PdZn₆Zr (Amm2); ML-DFT (r2SCAN); rms electron group velocity at E_F 6.15 ×10⁵ m/s
SmAmZrTiO7 (P21); ML-r2SCAN+rVV10 and r2SCAN; E_bind of the hole polaron 268 meV
NiPdSb2 (P-3m1); ML-DFT (r2SCAN); cohesive energy E_c 3.79 eV/atom
RbAlTe2 (Fd-3m); ML-hybrid DFT (HSE06); sub-bandgap reflectance 0.146